# Machine-learning estimates for known or invented materials (not simulated directly)

[ML-r²SCAN+U on a learned potential's paths] trigonal K₃CeU₂O₉ [P3m1], V_U migration, ion charge: 3, path: the easiest: migration energy barrier = 3.2 eV
[ML-r²SCAN on a learned potential's paths] orthorhombic Ge₆O [Pmmm], V_O migration, path: the easiest: migration energy barrier = 1.5 eV
[ML-r²SCAN+rVV10 on a learned potential's paths] orthorhombic Zn₂CdTeSe₂ [Cmc2₁], V_Zn migration, ion charge: 2, path: the easiest: migration energy barrier = 1.1 eV
[ML-r²SCAN on a learned potential's paths] tetragonal Ba₂ZrTiN₄ [P4mm], V_Zr migration, ion charge: 2, path: the easiest: migration energy barrier = 2.3 eV
[ML-HSE06 on a learned potential's paths] orthorhombic SmLuTa₃As₃O₁₅ [Pnma], V_Sm migration, ion charge: 3, path: the easiest: migration energy barrier = 3.3 eV
[ML-r²SCAN on a learned potential's paths] tetragonal EuTl₂Cu₂Sb₄ [P4̄m2], interstitial copper (Cuᵢ) diffusion, path: the easiest: migration energy barrier = 0.3 eV
[ML-HSE06 on a learned potential's paths] monoclinic Y₂TiSn₂N₂O₁₄ [P2₁], V_Y migration, ion charge: 3, path: the easiest: migration energy barrier = 2.6 eV
[ML-r²SCAN on a learned potential's paths] hexagonal GaN [P6₃mc], interstitial gallium (Gaᵢ) diffusion, ion charge: 3, path: the easiest: migration energy barrier = 0.7 eV
[ML-r²SCAN on a learned potential's paths] cubic MnSe₂ [Pa3̄], V_Mn migration, path: the easiest: migration energy barrier = 0.9 eV
[ML-HSE06 on a learned potential's paths] monoclinic LiBe₂AlS₄ [P2₁/c], V_Al migration, ion charge: 1, path: the easiest: migration energy barrier = 1.3 eV
[ML-r²SCAN+rVV10 on a learned potential's paths] Sn2O3 [Pnma], O migration by the vacancy mechanism, charge: -2, path: the easiest: migration energy barrier = 0.7 eV
[ML-r²SCAN on a learned potential's paths] tetragonal V₄Zn₆Cu₆O₁₉ [P4₂/nmc], Va_O migration, ion charge: -2, path: the easiest: migration energy barrier = 0.7 eV
[ML-r²SCAN on a learned potential's paths] ScSi [Cmcm], Si migration by the interstitial mechanism, path: the easiest: migration energy barrier = 0.8 eV
[ML-r²SCAN on a learned potential's paths] orthorhombic Nb₅Pt₃ [Cmmm], V_Pt migration, path: the easiest: migration energy barrier = 1.7 eV
[ML-HSE06 on a learned potential's paths] monoclinic C₇H₁₀O₅ [P2₁], V_C migration, ion charge: 2, path: the easiest: migration energy barrier = 0.9 eV
[ML-r²SCAN on a learned potential's paths] orthorhombic CaSiO₃ [Cmcm], interstitial oxygen (Oᵢ) diffusion, ion charge: 2, path: the easiest: migration energy barrier = 0.6 eV